Estimated by a model fitted to DFT

compound & symmetry & case & functional & remark & result \\
\hline
rhombohedral perovskite LaAlO3 & - & nearest-neighbor pair of a missing O atom and Zn at an Al site & ML-HSE06 & shallow levels aren't counted & thermodynamic charge transition level (+1/0) from the valence band 3.7 eV \\
zinc-blende SiGe & - & N at an interstitial site next to the O_i defect, an ordered alloy & estimated HSE06 & shallow levels aren't counted & 0/-1 thermodynamic level (from VBM) 0.57 eV \\
CuAu-type InGaAs2 & - & Re_In substitutional defect directly beside Sb occupying one Ga site, an ordered alloy & ML-predicted HSE06 & shallow levels aren't counted & +2/+1 charge-state transition energy above the VBM 0.63 eV \\
monoclinic HfO2 & - & K_i interstitial paired with an extra, interstitial nitrogen atom & ML-predicted HSE06 & shallow levels aren't counted & +3/+2 ionization level above the VBM 1.79 eV \\
monoclinic ZrO2 & P21/c & nearest-neighbor pair of iodine substituting for oxygen and arsenic on the oxygen site & surrogate HSE06 & shallow levels aren't counted & position of the +4/+2 level above the VBM 2.02 eV \\
diamond & - & 1NN complex of Be substituting for C with a single Li interstitial & ML-HSE06 & shallow levels aren't counted & location of ε(0/-1) above the valence band edge 1.23 eV \\
tetragonal rutile SnO2 & - & substitutional Mg on the Sn site in the first coordination shell of interstitial Fe & ML-HSE06 & shallow levels aren't counted & ε(+2/+1) referenced to the valence band edge 0.39 eV \\
InGaZnO4 & P2/m & nearest-neighbour pair of N substituting for O and substitutional K on the Ga site, an ordered alloy & ML-estimated HSE06 & shallow levels aren't counted & +3/+2 ionization level above the VBM 1.18 eV \\